## amorphous Sn0.54Te0.37Al0.09O1.955
ML-r²SCAN+rVV10 results
remark: a learned potential made the glass
Young's modulus: 86 GPa

## amorphous Ge41Sb28Bi31
ML-r²SCAN+rVV10 results
remark: a learned potential made the glass
Young's modulus: 40.3 GPa

## amorphous Co90B6Si4
ML-r²SCAN results
remark: a learned potential made the glass; the modulus is about 15% above a fully relaxed glass's
Young's modulus: 159 GPa

## C2Nb87P11 glass
ML-r²SCAN results
remark: a learned potential made the glass; the modulus is about 15% above a fully relaxed glass's
Young's modulus: 134 GPa